Estimates for ideal, clean interfaces

| Compound | Functional | Remark | Result |
|---|---|---|---|
| Fm-3m Ag(110) on I-4 ZnGa2Te4(100) | ML-predicted r²SCAN+rVV10 | this method failed a lab check: work of separation | separation work 0.91 J m⁻² |
| Co2AlSi2(0001) (P-3m1)/Pd(110) (Fm-3m) stack | ML-predicted r²SCAN+rVV10 | - | separation work 4.25 J m⁻² |
| TbAs(100) (Fm-3m)/MgF2(101) (P4_2/mnm) stack | ML-predicted r²SCAN+rVV10 | this method failed a lab check: work of separation | separation work 0.63 J m⁻² |
| Tl(0001) bonded to Ni2Si(210) (Co2Si structure) | ML-predicted r²SCAN+rVV10 | this method has passed no lab check, and failed one on pairs that react | ideal work of separation (W_sep) 1.64 J m⁻² |
| LaS(100) (Fm-3m)/Ta2Ni(110) (I4/mcm) stack | ML-predicted r²SCAN+rVV10 | - | separation work 2.77 J m⁻² |
| RuP2(010) (Pnnm)/CuInSe2(103) (I-42d) stack | ML-predicted r²SCAN+rVV10 | - | separation work 1.22 J m⁻² |
| Pt(110) (Fm-3m)/Sc2Te3(001) (Fddd) stack | ML-predicted r²SCAN+rVV10 | this method failed a lab check: work of separation | separation work 2.09 J m⁻² |
| Ta5B6(010) (Cmmm)/Lu2Ti2O7(100) (Fd-3m) stack | ML-predicted r²SCAN+rVV10 | this method failed a lab check: work of separation | separation work 1.43 J m⁻² |
| Mg2SiO4(101) (Pnma)/AlGaAs2(001) (P-4m2) [zincblende (100)] stack | ML-predicted r²SCAN+rVV10 | - | separation work 1.46 J m⁻² |
| Fd-3m ZrMo2(110) on Fm-3m VN(100) | ML-predicted r²SCAN+rVV10 | - | separation work 3.3 J m⁻² |
| Ir(001) on TiO2-ended SrTiO3(001) (cubic perovskite structure) | ML-predicted r²SCAN+rVV10 | this method failed a lab check: a work of adhesion's change between two substrates | ideal work of separation (W_sep) 1.92 J m⁻² |
| R-3 Zn2SiO4(21-31) on F-43m AlSb(111)B | ML-predicted r²SCAN+rVV10 | - | separation work 1.47 J m⁻² |
| CrO2(101) (P4_2/mnm)/BaPdS2(110) (Cmcm) stack | ML-predicted r²SCAN+rVV10 | this method failed a lab check: work of separation | separation work 0.91 J m⁻² |
| WS2(0001) (P6_3/mmc)/C(111) (Fd-3m) stack | ML-predicted r²SCAN+rVV10 | - | separation work 0.77 J m⁻² |
| I4/mmm TiGa3(101) on Fm-3m Al(110) | ML-predicted r²SCAN+rVV10 | - | separation work 2.2 J m⁻² |
| TiC(100) (Fm-3m)/Li(110) (Im-3m) stack | ML-predicted r²SCAN+rVV10 | - | separation work 1.81 J m⁻² |
| Re(0001) (P6_3/mmc)/ZnS(100) (F-43m) stack | ML-predicted r²SCAN+rVV10 | this method failed a lab check: work of separation | separation work 2.55 J m⁻² |
| Pm-3m Mg3NF3(100) on F-43m BeTe(100) | ML-predicted r²SCAN+rVV10 | - | separation work 1.51 J m⁻² |
| YNi2(100) (Fd-3m)/Si2CN4(100) (Aea2) stack | ML-predicted r²SCAN+rVV10 | this method failed a lab check: work of separation | separation work 2.05 J m⁻² |
| P213 PdGa(100) on I4/mmm Sr2TiO4(001) | ML-predicted r²SCAN+rVV10 | this method failed a lab check: work of separation | separation work 0.91 J m⁻² |
| RuB2(001) (Pmmn)/Pt(110) (Fm-3m) stack | ML-predicted r²SCAN+rVV10 | - | separation work 3.91 J m⁻² |
| Pm-3m Cu3Au(111) on I4/mcm Zr2Ni(110) | ML-predicted r²SCAN+rVV10 | - | separation work 3.71 J m⁻² |
| KNdS2(0001) (R-3m)/WS2(0001) (P6_3/mmc) stack | ML-predicted r²SCAN+rVV10 | - | separation work 0.23 J m⁻² |
| Cu2CdSiTe4(110) (I-42m)/Cu2O(110) (Pn-3m) stack | ML-predicted r²SCAN+rVV10 | - | separation work 1.15 J m⁻² |
| LaGaO3(110) (Pnma)/Nb2O5(100) (C2/c) stack | ML-predicted r²SCAN+rVV10 | - | separation work 1.6 J m⁻² |
| Y2Si2O7(110) (C2/m)/YOF(01-12) (R-3m) stack | ML-predicted r²SCAN+rVV10 | - | separation work 1.59 J m⁻² |
| Pr2O2Se(0001) (P-3m1)/Ba2ZnBi2(110) (Ibam) stack | ML-predicted r²SCAN+rVV10 | - | separation work 0.48 J m⁻² |
| Pm(0001) (P6_3/mmc)/ThTe(110) (Pm-3m) stack | ML-predicted r²SCAN+rVV10 | - | separation work 1.89 J m⁻² |
| Ti3Se4(10-10) (P6_3/m)/Sr3SiO(100) (Pnma) stack | ML-predicted r²SCAN+rVV10 | this method failed a lab check: work of separation | separation work 1.26 J m⁻² |
| MoSi2(101) (I4/mmm)/YF3(010) (Pnma) stack | ML-predicted r²SCAN+rVV10 | this method failed a lab check: work of separation | separation work 0.33 J m⁻² |
| ScRh3(111) (Pm-3m)/Tm(0001) (P6_3/mmc) stack | ML-predicted r²SCAN+rVV10 | - | separation work 4.01 J m⁻² |
| NiAl(110) bonded to NbN(110) (rock salt structure) | ML-predicted r²SCAN+rVV10 | this method has passed no lab check, and failed one on pairs that react | ideal work of separation (W_sep) 2.82 J m⁻² |